Approximate values from a learned model (not simulated directly):

Within ML-r2SCAN meta-GGA, chromium iron germanide (Cr2FeGe) (No. 25) is found to have a plasma frequency of 2.77 eV.